Ca3SeF3 (R-3)
functional: ML-DFT (r2SCAN)
remark: without LO-TO splitting
top optical phonon: 329 cm-1

Cs2HfN6O18 (P21/c)
functional: ML-DFT (r2SCAN)
remark: without LO-TO splitting
top optical phonon: 1569 cm-1

TiZnBa3TeO9 (P3m1)
functional: ML-r2SCANh
remark: without LO-TO splitting
top optical phonon: 766 cm-1

radium magnesium oxide Ra3Mg2O5 (Immm)
functional: ML-DFT (r2SCAN)
remark: without LO-TO splitting
top optical phonon: 539 cm-1

ScO(OH) (scandium oxide hydroxide) (P21/m)
functional: ML-hybrid DFT (HSE06)
remark: without LO-TO splitting
top optical phonon: 3699 cm-1

YTlP2S6 (P21)
functional: ML-r2SCAN+rVV10
remark: without LO-TO splitting
top optical phonon: 623 cm-1

Sr4Hf3SiB8O24 (R-3)
functional: ML-DFT (r2SCAN)
remark: without LO-TO splitting
top optical phonon: 1379 cm-1

ScInS3 (P21/m)
functional: ML-r2SCAN+rVV10
remark: without LO-TO splitting
top optical phonon: 383 cm-1

Cs2MnCl4 (dicesium manganese tetrachloride) (P21212)
functional: ML-r2SCAN+U+rVV10
remark: without LO-TO splitting
top optical phonon: 294 cm-1

Li2Ga3SbO8 (R-3m)
functional: ML-DFT (r2SCAN)
remark: without LO-TO splitting
top optical phonon: 723 cm-1

actinium scandium germanide AcScGe (I41md)
functional: ML-DFT (r2SCAN)
remark: without LO-TO splitting
top optical phonon: 208 cm-1

potassium manganese cobalt selenide KMn2CoSe4 (I-4m2)
functional: ML-r2SCAN+rVV10
remark: without LO-TO splitting
top optical phonon: 266 cm-1

CdB2SiS4 (I-42d)
functional: ML-r2SCANh
remark: without LO-TO splitting
top optical phonon: 739 cm-1

Au5Cr6 intermetallic (Cmmm)
functional: ML-DFT (r2SCAN)
remark: without LO-TO splitting
top optical phonon: 240 cm-1

actinium americium niobium oxide Ac6Am3NbO18 (P2/m)
functional: ML-DFT (r2SCAN)
remark: without LO-TO splitting
top optical phonon: 694 cm-1

cesium indium gallium fluoride Cs2InGaF6 (R-3m)
functional: ML-r2SCAN+rVV10
remark: without LO-TO splitting
top optical phonon: 528 cm-1